Task: estimate the ML-HSE06 result for a MgCa5O6(10-1) slab (space group C2/m) (from the bulk band edges).
Answer: IP 5.07 eV

Task: estimate the ML-r²SCAN+U result for MnSn2TiO6 (space group C2/c).
Answer: effective hole mass 4.5 m_0

Task: estimate the ML-DD-RSH-CAM result for the Nb(Ti) defect in tetragonal magnesium orthotitanate (remark: further charges may be stable).
Answer: (+1/0) defect level above the top of the valence band 5.30 eV

Q: What does ML-HSE06 give for Ba7SeS5 (space group Cmcm)?
A: The predicted bandgap is 0.00 eV.